ML-r²SCAN with HSE06 band edges predicts that Sr-site K (K_Sr) in ordered Ba0.25Sr0.75F2 in Pm-3m (in the growth that favours it most) (remark: further charges may be stable) has a formation energy with the Fermi level at midgap of -1.43 eV.
an ML model of a learned potential gives non-crystalline Si–Mg–O–N (26.5 at.% Si, 14.9 at.% Mg, 39.8 at.% O and 18.7 at.% N) a density ρ of 2.72 g cm⁻³.
ML-r²SCAN predicts that the AgSc–a-Al2O3 interface (remark: a learned potential made the glass) has an unrelaxed W_ad of 3.10 J m⁻².
ML-r²SCAN+rVV10 predicts that non-crystalline B12.4Si12Zr8.8Zn3.3O63.5 (remark: a learned potential made the glass) has a density ρ of 3.17 g cm⁻³.
ML-r²SCAN+rVV10 gives C10H26IKN2O6 in P-1 a predicted band gap E_g of 4.95 eV.
ML-r²SCAN gives RhPt3Si in Cmcm a predicted band gap E_g of 0.00 eV.
ML-r²SCAN+rVV10 predicts that ZrSe3(001) covered by FeP2(101) (remark: this method failed a lab check) has a W_sep of 0.89 J m⁻².
ML-r²SCAN predicts that CuAu3GaAl in P-1 has a shear modulus G of 29.9 GPa.
ML-r²SCAN predicts that MgBe2AlP3 in P63 has a predicted band gap E_g of 1.33 eV.
ML-r²SCAN gives La3O2F5 in Pnma a CBM effective mass of 18.5 m₀.
ML-r²SCAN gives ZrTi4Co11 in R3m a plasma energy of 2.43 eV.
ML-r²SCAN predicts that a neutral N vacancy in KB4CN3 in Cmcm (N-rich) has a formation energy E_f of 7.16 eV.
ML-r²SCAN predicts that Li4AlGa2Fe5Ge in P-3m1 has a shear modulus G of 47.3 GPa.
ML-r²SCANh predicts that Ga2MgGeS4 in Pmn21 (remark: without LO-TO splitting) has a highest-frequency Γ mode without LO–TO splitting of 377 cm⁻¹.
ML-r²SCAN predicts that Sc4Mn3O10 in Cmce has a predicted band gap E_g of 0.90 eV.
ML-r²SCAN gives VPd3 on InGaP2(001) a γ_int of -0.06 J m⁻².
ML-r²SCAN with HSE06 band edges gives VRh3 on InP(001) (remark: this method failed a lab check) an n-SBH of 0.44 eV.
ML-r²SCAN+rVV10 gives a Cu(001)/ThO2(110) stack (remark: this method failed a lab check) a W_sep of 1.06 J m⁻².
ML-r²SCAN+rVV10 gives the (201) surface of Ag2ZnO(CO3) in Pmma a valence band maximum below the vacuum level of 5.42 eV.
ML-r²SCAN gives MgNi4Cd2Sn in Amm2 a shear modulus G of 41.8 GPa.
ML-r²SCAN+rVV10 predicts that non-crystalline GaGeSb (atomic ratio Ga:Ge:Sb = 43:41:16) (remark: a learned potential made the glass) has a density ρ of 5.55 g cm⁻³.
ML-r²SCAN predicts that Mg in Cu at 650 K has a Gibbs energy of GB segregation of -0.46 eV.
ML-r²SCAN+rVV10 gives Pb(111)/single-layer Bi2Se3 a work per unit area to rigidly separate the interface of 0.45 J m⁻².
ML-r²SCAN predicts that VTa3O6 in Cmmm has a shear modulus G of 110 GPa.
ML-r²SCAN+rVV10 predicts that non-crystalline Zn27.8Mg9.7Te6In2.8O53.7 (remark: a learned potential made the glass) has an energy of formation from the elements of -1.83 eV per atom.
ML-r²SCAN+rVV10 gives CsTl2Pb2Br7 in I4/mmm a predicted band gap E_g of 2.22 eV.
ML-r²SCAN with HSE06 band edges gives interstitial Pd in AgCr2F7 in Imma (in the growth that favours it most) (remark: further charges may be stable) a formation energy with the Fermi level at midgap of 2.63 eV.
ML-r²SCAN+rVV10 gives CdThN3H6Br3 in C2/c (remark: without LO-TO splitting) a highest-frequency Γ mode without LO–TO splitting of 3627 cm⁻¹.
ML-r²SCAN predicts that Y2MgZrO in P4/mmm has a K_0 of 85 GPa.
ML-r²SCAN+rVV10 gives CrPTeS3 in C2/m a CBM effective mass of 0.81 m₀.
ML-r²SCAN gives BeSn2Si2O7 in P-421m an effective mass of holes of 1.98 m₀.
ML-r²SCAN gives Ag2CaPt7Si2 in P-1 a predicted band gap E_g of 0.00 eV.